## hexagonal Ta2AlC(0001)/orthorhombic BaBr2(001)
ML-r²SCAN+rVV10 results
remark: this method failed a lab check
work of separation (WoS): 0.8 J/m2

## fcc Cu(100)/SnSe(100) [Pnma]
ML-r²SCAN+rVV10 results
remark: this method failed a lab check
work of separation (WoS): 1.2 J/m2

## P3121 AlPO4(0001) on C2/c LuNbO4(110)
ML-r²SCAN+rVV10 results
remark: this method failed a lab check
work of separation (WoS): 2.3 J/m2

## cubic ScPt3(100)/monoclinic NdNbO4(010)
ML-r²SCAN+rVV10 results
remark: this method failed a lab check
work of separation (WoS): 1.5 J/m2